In place of calculations or measurements, all entries below give a machine-learned model's estimate of what the named method would yield. Some random noise has been added.

In the case of an empty Ca lattice site and the Li_Ca substitutional defect in adjacent positions in the CaF2 (Fm-3m) lattice, the binding energy (separated minus paired, all defects neutral) from ML-predicted HSE06 is 0.01 eV.
Using ML-predicted r2SCAN, we find that the relaxed adhesion energy (work per area to split the interface, minimized over which surface keeps the impurity) for the Ag(001)/Ta-ended 211 MAX-type Ta2AlC(0001) interface with H at a dose of 1.3e15 cm^-2 (remark: not checked against measurements) is 1.15 J/m².
For Ru(0001) on matlockite-type BiOCl(001) with a sheet density of 6.6e14 Cr atoms per cm² trapped beneath the film (remark: not checked against measurements), the interfacial work of separation at the ML-predicted r2SCAN level of theory is 0.8 J/m².
Note that the ML-predicted HSE06 neutral binding energy (referenced to the two isolated neutral defects, positive if pairing is favoured) for a single Mo interstitial next to interstitial Li in silicon is 0.40 eV.
With exchange and correlation described by ML-predicted HSE06, the neutral binding energy (referenced to the two isolated neutral defects, positive if pairing is favoured) for a complex of Li substituting for Zn and the La_Zn substitutional defect at nearest-neighbour separation in InGaZnO4 (P2/m) is 3.20 eV.
Note on one Na atom in an interstitial position at the interface between Sb and Si(111) (remark: an idealized interface): segregation energy (negative when the best interface site is more stable than a site inside the semiconductor) with ML-predicted r2SCAN is about -2.6 eV.
This section concerns an extra O atom between lattice sites sitting between the FeCo2Si film and the Si(110) surface (remark: an idealized interface), whose segregation energy (energy change on moving the dopant from inside the semiconductor to its most stable interface site) in ML-predicted r2SCAN is -0.41 eV.
The ML-predicted HSE06 value of the interstitial-to-cluster binding energy for an interstitial Ru atom held at a single Zn3V defect in germanium (remark: all defects neutral) is about 2.3 eV.
ML-predicted r2SCAN puts the segregation energy (energy change on moving the dopant from inside the semiconductor to its most stable interface site) for an extra Mn atom between lattice sites at the interface that Si(001) forms with YGe (remark: an idealized interface) at -2.4 eV.
Checked the ML-predicted r2SCAN+rVV10 relaxed work of separation (cost per unit area of detaching the film, with the impurity on the more favourable face) for a film of Pt(111) on delafossite-type PdCoO2(01-12) with Mn at a coverage of 0.87 ML at the interface (remark: this method has passed no lab check, and failed one on pairs that react) and got 3.4 J/m².
In the ML-predicted HSE06 description of the 1NN complex of the Pd_i defect with the Co interstitial in GaAs, the binding energy (cost of moving the two defects far apart, all species neutral) is 1.1 eV.
Within ML-predicted HSE06, the association energy (energy released on pairing, with all species neutral) for the B_i defect and an interstitial Au atom on neighbouring sites in SiGe (F-43m) comes to 1.5 eV.
For the complex formed when the Cu_i defect joins the InV cluster in Ge, the ML-predicted HSE06 trapping energy (energy released when the neutral cluster binds one more neutral interstitial) is about 2.49 eV.
What does ML-predicted HSE06 give for the pairwise binding energy of a defect pair in monolayer WSe2 with an adsorbed Ta atom next to a single As atom replacing Se (remark: all defects neutral)? about 1.02 eV.
The ML-predicted r2SCAN data give the segregation energy (minimum dopant energy over interface sites minus its energy within the semiconductor) for one C atom in place of a host Si atom at the boundary between Si(001) and a film of BaSi6 (remark: an idealized interface) as 0.6 eV.
